crystal; theory; conduction offset (film less substrate) [eV]
La2O3(0001) [P-3m1] deposited on 4H SiC(11-20); ML-r2SCAN+rVV10 with HSE06 band edges; -0.22
SiSe2(110) [Ibam] deposited on InAs(111)A [F-43m]; ML-r2SCAN+rVV10 with HSE06 band edges; 0.44